# Learned estimates of DFT results for real and hypothetical materials (not first-principles results)

Calculations on tetragonal RuSn₂In₂La₈Ba₃O₇ (space group I4/mmm, no. 139) with ML-GW (G0W0 from HSE06) yield a predicted energy band gap of 0.14 eV.